| compound | space group | system | theory | remark | result |
|---|---|---|---|---|---|
| Cu2ZnSiTe4 | I-42m, tetragonal | silicon-site gallium, under the most favorable growth conditions for the defect | ML-r2SCAN+rVV10 with HSE06 band edges | further charges may be stable | formation energy (EF = Eg/2) -0.1 eV |
| aluminum tantalate | I4_1md, tetragonal | aluminum-site iron, under the most favorable growth conditions for the defect | ML-r2SCAN with HSE06 band edges | further charges may be stable | formation energy (EF = Eg/2) 0.1 eV |
| K3Y3AgMgGaSe3S6 | P1, triclinic | sulfur-site phosphorus | an ML model of the study of a defect (r2SCAN, against HSE06's band edges, with one trapped carrier's self-interaction removed) | further charges may be stable | ΔHf of the defect at EF = E_VBM + Eg/2 in its most favorable growth limit 1.7 eV |
| Ba2BiSbO6 | R-3 | interstitial H, in the growth that favours it most | ML-r2SCAN with HSE06 band edges | further charges may be stable | formation energy (EF = Eg/2) 1.1 eV |
| BeHgCd2Se4 | I-42m, tetragonal | cadmium-site boron, under the most favorable growth conditions for the defect | ML-r2SCAN+rVV10 with HSE06 band edges | further charges may be stable | formation energy (EF = Eg/2) 0.9 eV |
| barium titanate | C222_1, orthorhombic | barium-site dysprosium, under the most favorable growth conditions for the defect | ML-r2SCAN with HSE06 band edges | further charges may be stable | formation energy (EF = Eg/2) -0.7 eV |
| KPrSe2 | R-3m, rhombohedral | selenium-site fluorine | an ML model of the study of a defect (r2SCAN+rVV10, against HSE06's band edges, with one trapped carrier's self-interaction removed) | further charges may be stable | ΔHf of the defect at EF = E_VBM + Eg/2 in its most favorable growth limit -0.1 eV |
| niobium pentoxide | C2/c, monoclinic | niobium-site lithium, under the most favorable growth conditions for the defect | ML-r2SCAN with HSE06 band edges | further charges may be stable | formation energy (EF = Eg/2) 3.8 eV |
| AgMg2InSe4 | Cm | interstitial H | an ML model of the study of a defect (r2SCAN+rVV10, against HSE06's band edges) | further charges may be stable | ΔHf of the defect at EF = E_VBM + Eg/2 in its most favorable growth limit 1.2 eV |
| ZnSn2O3 | Pnma, orthorhombic | oxygen interstitial, under the most favorable growth conditions for the defect | ML-r2SCAN with HSE06 band edges | further charges may be stable | formation energy (EF = Eg/2) 1.1 eV |
| Ca3La2In3BiO12 | Pca2_1, orthorhombic | indium vacancy defect, under the most favorable growth conditions for the defect | ML-r2SCAN with HSE06 band edges | further charges may be stable | formation energy (EF = Eg/2) 0.3 eV |
| Cu2CdSnS3Se | Cm, monoclinic | copper interstitial | an ML model of the study of a defect (r2SCAN+rVV10, against HSE06's band edges) | further charges may be stable | ΔHf of the defect at EF = E_VBM + Eg/2 in its most favorable growth limit 1.0 eV |
| Cs2Te3 | Cmc2_1, orthorhombic | tellurium-site arsenic, under the most favorable growth conditions for the defect | ML-r2SCAN+rVV10 with HSE06 band edges | further charges may be stable | formation energy (EF = Eg/2) 0.5 eV |
| CaHfN2 | P4/nmm, tetragonal | calcium-on-hafnium antisite defect, under the most favorable growth conditions for the defect | ML-r2SCAN with HSE06 band edges | further charges may be stable | formation energy (EF = Eg/2) 2.1 eV |
| CaZn7O8 | Cm, monoclinic | zinc-site lithium, under the most favorable growth conditions for the defect | ML-r2SCAN with HSE06 band edges | further charges may be stable | formation energy (EF = Eg/2) 0.8 eV |
| AgScTe2 | P2/m, monoclinic | silver interstitial, under the most favorable growth conditions for the defect | ML-r2SCAN+rVV10 with HSE06 band edges | further charges may be stable | formation energy (EF = Eg/2) 0.7 eV |
| ZnIn2TeSe3 | P1, triclinic | tellurium-site fluorine, under the most favorable growth conditions for the defect | ML-r2SCAN+rVV10 with HSE06 band edges | further charges may be stable | formation energy (EF = Eg/2) 1.3 eV |
| Rb2AlF12 | Ama2 | interstitial H, in the growth that favours it most | ML-r2SCAN with HSE06 band edges | further charges may be stable | formation energy (EF = Eg/2) 0.5 eV |
| CuZnGaSe3 | Cm | As on Se's site, in the growth that favours it most | ML-r2SCAN with HSE06 band edges | further charges may be stable | formation energy (EF = Eg/2) 0.4 eV |
| Ba2SrGa2As4 | C2/m, monoclinic | gallium-site erbium, under the most favorable growth conditions for the defect | ML-r2SCAN+rVV10 with HSE06 band edges | further charges may be stable | formation energy (EF = Eg/2) 0.9 eV |
| Sc2In4Ag6Te3S9 | C2 | Sn on In's site, in the growth that favours it most | ML-r2SCAN with HSE06 band edges | further charges may be stable | formation energy (EF = Eg/2) 0.5 eV |
| Mn3SiO8 | P-3m1, trigonal | manganese-on-silicon antisite defect, under the most favorable growth conditions for the defect | ML-r2SCAN with HSE06 band edges | further charges may be stable | formation energy (EF = Eg/2) 0.1 eV |
| ZrP2S6 | P4_2/m, tetragonal | sulfur-site fluorine, under the most favorable growth conditions for the defect | ML-r2SCAN with HSE06 band edges | further charges may be stable | formation energy (EF = Eg/2) 1.1 eV |
| zinc hexafluorostannate | R-3, rhombohedral | fluorine-site oxygen, under the most favorable growth conditions for the defect | ML-r2SCAN with HSE06 band edges | further charges may be stable | formation energy (EF = Eg/2) 2.0 eV |